Approximate values: calculated results with some random noise added.

For the pairing energy (neutral pair from neutral constituents, energy released on pairing) of interstitial H next to interstitial H in wurtzite ZnO (P63mc), approximate HSE yields about 0.21 eV.
Approximate HSE puts the pairing energy (neutral pair from neutral constituents, energy released on pairing) for interstitial F neighboring interstitial H in InGaZnO₄ (IGZO) (P2/m, modeled as an ordered alloy) (remark: F_i can rearrange into a lower defect) at 2.9 eV.
The pairing energy (neutral pair from neutral constituents, energy released on pairing) for substitutional As neighboring substitutional Si in C (carbon) (Fd3̄m), according to approximate HSE, is about -1.8 eV.
Using approximate HSE, we find that the pairing energy (neutral pair from neutral constituents, energy released on pairing) for a Te-on-P substitution neighboring a Te-on-P substitution in GaP (gallium phosphide) (remark: the host may rearrange around Te_P–Te_P(0)) is 0.5 eV.
The approximate HSE pairing energy (neutral pair from neutral constituents, energy released on pairing) for a Lu-on-Hf substitution neighboring a Mg-on-Hf substitution in baddeleyite-type hafnia (remark: the host may rearrange around Lu_Hf–Mg_Hf(0)) is 1.05 eV.
Using approximate HSE, we find that the pairing energy (neutral pair from neutral constituents, energy released on pairing) for a Ga-on-Hf substitution neighboring a W-on-Hf substitution in ordered Hf₀.₅Zr₀.₅O₂ (Pc, modeled as an ordered alloy) (remark: a level of Ga_Hf–W_Hf may be missing) is 3.27 eV.
Applied to a La-on-Al substitution neighboring a Si-on-Al substitution in α-aluminum oxide, approximate HSE gives the pairing energy (neutral pair from neutral constituents, energy released on pairing) as about 0.79 eV.
For a system consisting of a S-on-P substitution neighboring a S-on-P substitution in GaP (gallium phosphide) (remark: the host may rearrange around S_P–S_P(0)), the approximate HSE pairing energy (neutral pair from neutral constituents, energy released on pairing) is 1.23 eV.
The approximate HSE result for the pairing energy (neutral pair from neutral constituents, energy released on pairing) of a Mn-on-Ga substitution neighboring a N monovacancy in GaN (gallium nitride) is about 2.7 eV.
Note that the approximate HSE pairing energy (neutral pair from neutral constituents, energy released on pairing) for an Al-on-Sc substitution neighboring an O monovacancy in cubic scandia (Ia3̄) is 0.29 eV.
Entry for K on Sn's site next to interstitial H in α-SnO (P4/nmm): approximate HSE pairing energy (neutral pair from neutral constituents, energy released on pairing) = about 1.47 eV.
Turning to a Na-on-Mg substitution neighboring an O monovacancy in MgO (magnesium oxide), the approximate HSE pairing energy (neutral pair from neutral constituents, energy released on pairing) amounts to about 4.23 eV.
The approximate HSE number for the pairing energy (neutral pair from neutral constituents, energy released on pairing) of substitutional Se neighboring interstitial H in Si (silicon) is about 2.03 eV.
Note that the approximate HSE pairing energy (neutral pair from neutral constituents, energy released on pairing) for a Nb-on-Ti substitution neighboring a Ti monovacancy in rutile titanium dioxide (P4₂/mnm) (remark: sensitive to the host's soft mode; the host may rearrange around Nb_Ti–v_Ti(0); the host may rearrange around v_Ti(0)) is 1.91 eV.
For La on Hf's site next to Mg on Hf's site in monoclinic HfO2 (P21/c) (remark: the host may rearrange around La_Hf–Mg_Hf(0)), approximate HSE gives the pairing energy (neutral pair from neutral constituents, energy released on pairing) as 1.02 eV.
With exchange and correlation described by approximate HSE, the pairing energy (neutral pair from neutral constituents, energy released on pairing) for Ge on Zr's site next to Y on Zr's site in monoclinic ZrO2 (P21/c) is 1.2 eV.
[approximate HSE] The pairing energy (neutral pair from neutral constituents, energy released on pairing) for Li on Ga's site next to Mg on Ga's site in wurtzite GaN (P63mc) (remark: the host may rearrange around Li_Ga–Mg_Ga(0)) is about 0.60 eV.
